Values estimated by a neural network.

ML-r²SCAN gives Au12Pt4Pd8Hf2La (R3m) an ωp,min of 3.0 eV.
ML-r²SCAN gives LaRuGeSn (P21/m) a Poisson's ratio ν of 0.32.
ML-r²SCAN+U gives Li12Mg4NbO3(HPO4)3(PO4)4(OH) (P1) a tensile modulus of 105 GPa.
ML-r²SCAN+rVV10 gives Bi2O2Te (101) on La2Pd2O5 (100) a shortest interatomic distance across the interface of 2.3 angstrom.